Crystal & Symmetry & Case & Theory & Formation energy [eV] \\
\hline
AgAl5Se8 & C2 & neutral Se vacancy, Se-rich & ML-r²SCAN & 2.1 \\
Sr3In2(PO4)4 & P21/c & neutral O vacancy, O-rich & ML-HSE06 & 4.5 \\